Surrogate-model predictions

| Crystal | Functional | Remark | Separation work [J m-2] |
|---|---|---|---|
| cubic lead selenide (110) on rhombohedral RbTbSe2(10-14) | estimated r2SCAN+rVV10 | - | 0.5 |
| I41md NbP(103) on Fm-3m RbF(100) | estimated r2SCAN+rVV10 | this method failed a lab check: work of separation | 0.4 |